Properties predicted by machine learning for real and hypothetical materials (not simulated directly)

ML-r²SCAN+U+rVV10 run on MnIn2I4 [I-42m] finished: hole eff. mass = 0.93 m_e
ML-DFT-r2SCAN run on MgSnP2 [Pna21], (110) facet finished: ionization energy = 5.41 eV
ML-DFT-HSE06 run on Ru2HfSn [Fm-3m] finished: electronic dielectric constant = 22.8
ML-r²SCAN+rVV10 with HSE06 band edges run on Cu(100)–1L GeSe interface (remark: this method failed a lab check) finished: electron injection barrier = 0.81 eV
ML-DFT-HSE06 run on Ca2GaSnN3 [P21/c], (010) facet, from the bulk band edges finished: ionization energy = 4.01 eV
ML-r²SCANh run on BaAgB3O6 [C2221] finished: static k value = 6.8
ML-DFT-r2SCAN run on melt-quenched amorphous Si0.85Sr0.15O1.21N0.43 (remark: a learned potential made the glass) finished: energy of formation per atom = -2.43 eV/atom
ML-HSE06 + spin-orbit coupling run on GaP0.5As0.5/Zn0.5625Mg0.4375S0.1875Se0.8125 heterostructure on GaP(001) (remark: this method failed a lab check) finished: conduction-band edge of Zn0.5625Mg0.4375S0.1875Se0.8125 above that of GaAs0.5P0.5 = -0.18 eV